Crystal & Functional & Remark & n-type Schottky barrier [eV] \\
\hline
La$_2$O$_3$(01-11) [P-3m1] contacted by TaSb$_2$(001) [C2/m] & ML-r²SCAN+rVV10 with HSE06 band edges & this method failed a lab check & 1.33 \\
WSe$_2$(0001) [P6$_3$/mmc] contacted by Ag$_3$Sn(100) [Pmmn] & ML-r²SCAN+rVV10 with HSE06 band edges & this method failed a lab check & 0.54 \\